Compound	Space group	Theory	Elastic constant (C12) [GPa]
trigonal Pd<sub>2</sub>In<sub>3</sub>	P-3m1	ML-r²SCAN	80
Ti6Au2OBi3	R-3m	ML-r²SCAN	77
rhombohedral Lu<sub>2</sub>NbIr<sub>3</sub>	R-3m	ML-r²SCAN	114
orthorhombic Se<sub>2</sub>Mn<sub>3</sub>	Cmce	ML-r²SCAN	24
Ti10C9	C2/c	ML-r²SCAN	111
hexagonal BaSc<sub>12</sub>O<sub>19</sub>	P6<sub>3</sub>/mmc	ML-r2SCAN+U	129
tetragonal Mg<sub>2</sub>CoAl<sub>8</sub>	P4/mmm	ML-r²SCAN	41
orthorhombic TaCuPd<sub>2</sub>	Amm2	ML-r²SCAN	170
tetragonal Cs<sub>2</sub>InBi	I4<sub>1</sub>cd	ML-r2SCAN+rVV10	7
monoclinic FeBi<sub>2</sub>S<sub>4</sub>	Cm	ML-r²SCAN	29
LaPt5Ge	P4/mmm	ML-r²SCAN	162
Y4TaRh5	P4/mmm	ML-r²SCAN	104
MgHf2N3	Immm	ML-r²SCAN	115
tetragonal ordered Mg<sub>0.4</sub>Cd<sub>0.2</sub>Zn<sub>0.4</sub>Se	I-4m2	ML-r2SCAN+rVV10 and r2SCAN	30
tetragonal LaRh<sub>4</sub>Au<sub>2</sub>	I4/mmm	ML-r²SCAN	141
orthorhombic ZnN<sub>3</sub>	Pmmn	ML-r²SCAN	31
monoclinic AlHf<sub>5</sub>N<sub>4</sub>	C2/m	ML-r²SCAN	119
orthorhombic Y<sub>3</sub>TiC<sub>3</sub>	Cmcm	ML-r²SCAN	65
orthorhombic TiMg<sub>4</sub>Al	Pmma	ML-r²SCAN	40
KNaN2H4S2O6	P21	ML-r²SCAN	15
rhombohedral Ca<sub>4</sub>NiAl	R32	ML-r²SCAN	21
hexagonal Si<sub>3</sub>Pd<sub>4</sub>	P6<sub>3</sub>/m	ML-r²SCAN	147
GaBiTe15As3	Pmma	ML-r2SCAN+rVV10	23
La6AlPd8	P-1	ML-r2SCAN+rVV10	63
orthorhombic Hg<sub>3</sub>Ti<sub>2</sub>O<sub>7</sub>	Imm2	ML-r²SCAN	114
tetragonal HfNb<sub>2</sub>Sn	P4/mmm	ML-r²SCAN	134
monoclinic ZnCu<sub>2</sub>Ge<sub>2</sub>Te<sub>3</sub>S<sub>2</sub>	Cm	ML-r2SCAN+rVV10	31
tetragonal SrAl<sub>8</sub>Zn<sub>4</sub>	I4/mmm	ML-r²SCAN	52
monoclinic Sr<sub>3</sub>Ca<sub>6</sub>Tm<sub>2</sub>W<sub>6</sub>O<sub>30</sub>	P2<sub>1</sub>/c	ML-r²SCAN	76
tetragonal YCa<sub>2</sub>Pd<sub>9</sub>	P4/mmm	ML-r²SCAN	101
orthorhombic Halon 1301	Cmc2<sub>1</sub>	ML-r2SCAN+rVV10	5
tetragonal MnIr<sub>6</sub>Ga	P4/mmm	ML-r²SCAN	219